Estimated by a model fitted to DFT

We ran surrogate r2SCAN+rVV10 on HfN(100) on top of BaSnF6(10-10) (remark: this method failed a lab check: work of separation) and found that its work of separation is 2.26 J/m².